Machine-learning estimates for materials that may not exist.

ML-r²SCAN+rVV10 with HSE06 band edges run on Sc3InN(100) contact on Sr3Ti2O7(001) (remark: this method failed a lab check) finished: electron barrier = 0.0 eV
ML-r²SCAN+rVV10 with HSE06 band edges run on Sr2Nb5O9(001) contact on NaF(100), lattice match 2 (remark: this method failed a lab check) finished: electron barrier = 2.6 eV
ML-r²SCAN+rVV10 with HSE06 band edges run on MnIr(110) contact on Cu3VS4(110) (remark: this method failed a lab check) finished: electron barrier = 0.7 eV
ML-r²SCAN+rVV10 with HSE06 band edges run on P6422 TaSi2(10-11) on I-42m Ag2ZnSnS4(001) (remark: this method failed a lab check) finished: electron barrier = 0.3 eV
ML-r²SCAN+rVV10 with HSE06 band edges run on P-31c Ti6O(10-10) on P-31m CaSb2O6(10-11) (remark: this method failed a lab check) finished: electron barrier = 0.3 eV
ML-r²SCAN+rVV10 with HSE06 band edges run on Mo2C(101) contact on InGaP2(100) [zincblende (110)] (remark: this method failed a lab check) finished: electron barrier = 0.9 eV
ML-r²SCAN+rVV10 with HSE06 band edges run on Ta(100) contact on c-BN(110), lattice match 2 (remark: this method failed a lab check) finished: electron barrier = 3.0 eV
ML-r²SCAN+rVV10 with HSE06 band edges run on NbC(100) contact on RuGe(110) (remark: this method failed a lab check) finished: electron barrier = 0.4 eV
ML-r²SCAN+rVV10 with HSE06 band edges run on TbZn(110) contact on KNdTe2(0001) (remark: this method failed a lab check; 4f levels left out) finished: electron barrier = 1.3 eV
ML-r²SCAN+rVV10 with HSE06 band edges run on hexagonal La(0001) contact on BaS3(100) (remark: this method failed a lab check) finished: electron barrier = 0.8 eV
ML-r²SCAN+rVV10 with HSE06 band edges run on Sb(0001) contact on TlF(100) (remark: this method failed a lab check) finished: electron barrier = 1.5 eV
ML-r²SCAN+rVV10 with HSE06 band edges run on Mo(110) contact on hexagonal BN(0001) (remark: this method failed a lab check) finished: electron barrier = 2.2 eV
ML-r²SCAN+rVV10 with HSE06 band edges run on Co2Si(100) contact on LiBr(100) (remark: this method failed a lab check) finished: electron barrier = 2.8 eV
ML-r²SCAN+rVV10 with HSE06 band edges run on P63/mmc Dy(0001) on Pnma BaCu2S2(101) (remark: this method failed a lab check; 4f levels left out) finished: electron barrier = 0.6 eV
ML-r²SCAN+rVV10 with HSE06 band edges run on C2/m Ni3Sn4(100) on R-3m Bi2Se3(0001) (remark: this method failed a lab check) finished: electron barrier = -0.7 eV
ML-r²SCAN+rVV10 with HSE06 band edges run on ScB2(0001) contact on MoSe2(0001) (remark: this method failed a lab check) finished: electron barrier = 0.5 eV